Machine-learning estimates for real and hypothetical materials (not simulated directly).

We ran ML-r2SCAN meta-GGA on CaNi2Ge (space group R-3m) and found that its E<sub>coh</sub> is 4.26 eV/atom.